In0.4375Ga0.5625As0.9375Sb0.0625–InAsP (P content 50%) heterointerface, strained to InP (001); ML-HSE06 + spin-orbit coupling (remark: this method failed a lab check); electron barrier from the first layer into the second 0.07 eV
In0.0625Al0.125Ga0.8125N/AlN on GaN(0001); ML-HSE06 + spin-orbit coupling (remark: this method failed a lab check); electron barrier from the first layer into the second 1.41 eV
InAsSb (Sb content 6.25%)–InP heterointerface, strained to InP (001); ML-HSE06 + spin-orbit coupling (remark: this method failed a lab check); electron barrier from the first layer into the second 0.48 eV
AlAsSb (Sb content 87.5%)–Zn0.625Mg0.375Se0.5625Te0.4375 heterointerface, strained to In0.3125Ga0.6875As0.625Sb0.375 (001); ML-HSE06 + spin-orbit coupling (remark: this method failed a lab check); electron barrier from the first layer into the second -0.24 eV
InGaP (In content 93.75%)–GaAs heterointerface, strained to GaAs (110); ML-HSE06 + spin-orbit coupling (remark: this method failed a lab check); electron barrier from the first layer into the second 0.10 eV
InGaSb (In content 43.75%)–InSb heterointerface, strained to InP0.4375Sb0.5625 (001); ML-HSE06 + spin-orbit coupling (remark: this method failed a lab check); electron barrier from the first layer into the second 0.01 eV
GeSn (Sn content 12.5%)–Si0.65625Ge0.25Sn0.09375 heterointerface, strained to Si0.78125Ge0.21875 (001); ML-HSE06 + spin-orbit coupling (remark: this method failed a lab check); electron barrier from the first layer into the second -0.21 eV
Zn0.875Cd0.125S0.625Te0.375–AlGaAs (Al content 68.75%) heterointerface, strained to GaAs (001); ML-HSE06 + spin-orbit coupling (remark: this method failed a lab check); electron barrier from the first layer into the second 0.26 eV
InAsP (P content 56.25%)–Al0.1875Ga0.8125As0.625P0.375 heterointerface, strained to InP (001); ML-HSE06 + spin-orbit coupling (remark: this method failed a lab check); electron barrier from the first layer into the second 0.42 eV
GaAs0.1875Sb0.8125/GaAs0.75Sb0.25 on AlAs(001); ML-HSE06 + spin-orbit coupling (remark: this method failed a lab check); electron barrier from the first layer into the second -0.19 eV
InAsP (P content 93.75%)–CdSTe (Te content 37.5%) heterointerface, strained to GaSb (001); ML-HSE06 + spin-orbit coupling (remark: this method failed a lab check); electron barrier from the first layer into the second 0.09 eV
MgZnO (Mg content 12.5%)–AlGaN (Al content 37.5%) heterointerface, strained to AlN (0001); ML-HSE06 + spin-orbit coupling (remark: this method failed a lab check); electron barrier from the first layer into the second 0.71 eV
In0.5625Ga0.4375As0.875P0.125/Hg0.1875Zn0.4375Mg0.375Se on In0.9375Ga0.0625P(110); ML-HSE06 + spin-orbit coupling (remark: this method failed a lab check); electron barrier from the first layer into the second 0.26 eV
InAsP (P content 50%)–In0.375Al0.625As0.6875P0.3125 heterointerface, strained to InP (001); ML-HSE06 + spin-orbit coupling (remark: this method failed a lab check); electron barrier from the first layer into the second 0.73 eV
AlGaAs (Al content 87.5%)–InAlAs (In content 12.5%) heterointerface, strained to In0.75Al0.25P (001); ML-HSE06 + spin-orbit coupling (remark: this method failed a lab check); electron barrier from the first layer into the second 0.04 eV
ZnO/In0.25Al0.75N on GaN(0001); ML-HSE06 + spin-orbit coupling (remark: this method failed a lab check); electron barrier from the first layer into the second 0.46 eV
AlAsP (P content 87.5%)–In0.125Al0.6875Ga0.1875P heterointerface, strained to GaAs (001); ML-HSE06 + spin-orbit coupling (remark: this method failed a lab check); electron barrier from the first layer into the second 0.16 eV
In0.3125Ga0.6875As0.125Sb0.875–In0.625Al0.375As0.6875Sb0.3125 heterointerface, strained to GaSb (110); ML-HSE06 + spin-orbit coupling (remark: this method failed a lab check); electron barrier from the first layer into the second -0.19 eV
AlGaN (Al content 68.75%)–In0.1875Al0.375Ga0.4375N heterointerface, strained to GaN (0001); ML-HSE06 + spin-orbit coupling (remark: this method failed a lab check); electron barrier from the first layer into the second -0.95 eV
In0.625Al0.375As0.875Sb0.125–In0.125Ga0.875As0.3125Sb0.6875 heterointerface, strained to GaSb (001); ML-HSE06 + spin-orbit coupling (remark: this method failed a lab check); electron barrier from the first layer into the second 0.07 eV
CdMgSe (Cd content 75%)–In0.6875Al0.0625Ga0.25As0.6875Sb0.3125 heterointerface, strained to In0.25Al0.75Sb (001); ML-HSE06 + spin-orbit coupling (remark: this method failed a lab check); electron barrier from the first layer into the second -0.38 eV
Si0.59375Ge0.40625/Hg0.3125Mg0.6875S on GaAs(001); ML-HSE06 + spin-orbit coupling (remark: this method failed a lab check); electron barrier from the first layer into the second -0.10 eV
AlGaAs (Al content 12.5%)–InAlAs (In content 81.25%) heterointerface, strained to InP0.5625Sb0.4375 (110); ML-HSE06 + spin-orbit coupling (remark: this method failed a lab check); electron barrier from the first layer into the second 0.14 eV
AlGaSb (Al content 12.5%)–InPSb (Sb content 18.75%) heterointerface, strained to InAs0.6875P0.3125 (001); ML-HSE06 + spin-orbit coupling (remark: this method failed a lab check); electron barrier from the first layer into the second -0.67 eV
In0.5Ga0.5P/In0.375Al0.3125Ga0.3125As on GaAs(110); ML-HSE06 + spin-orbit coupling (remark: this method failed a lab check); electron barrier from the first layer into the second -0.15 eV
Mg0.1875Zn0.8125O/Al0.875Ga0.125N on GaN(0001); ML-HSE06 + spin-orbit coupling (remark: this method failed a lab check); electron barrier from the first layer into the second 1.25 eV
Si0.125Ge0.8125Sn0.0625–SiGe (Ge content 78.125%) heterointerface, strained to Ge (001); ML-HSE06 + spin-orbit coupling (remark: this method failed a lab check); electron barrier from the first layer into the second -0.07 eV
InGaAs (In content 81.25%)–InPSb (Sb content 25%) heterointerface, strained to GaSb (001); ML-HSE06 + spin-orbit coupling (remark: this method failed a lab check); electron barrier from the first layer into the second 0.38 eV
AlP–Cd0.375Mg0.625S0.75Se0.25 heterointerface, strained to GaAs0.375Sb0.625 (001); ML-HSE06 + spin-orbit coupling (remark: this method failed a lab check); electron barrier from the first layer into the second 0.23 eV
In0.3125Ga0.6875As0.375Sb0.625–InP heterointerface, strained to GaAs (001); ML-HSE06 + spin-orbit coupling (remark: this method failed a lab check); electron barrier from the first layer into the second -0.11 eV
In0.6875Ga0.3125As0.375P0.625–GaAsSb (Sb content 93.75%) heterointerface, strained to InP (001); ML-HSE06 + spin-orbit coupling (remark: this method failed a lab check); electron barrier from the first layer into the second 0.62 eV
GaSb–Al0.6875Ga0.3125As0.25Sb0.75 heterointerface, strained to GaSb (001); ML-HSE06 + spin-orbit coupling (remark: this method failed a lab check); electron barrier from the first layer into the second 0.33 eV